Formula, Space group, Method, Static dielectric constant
Sr3ZnO4, "I-42m, No. 121", ML-DFT (r2SCAN), 11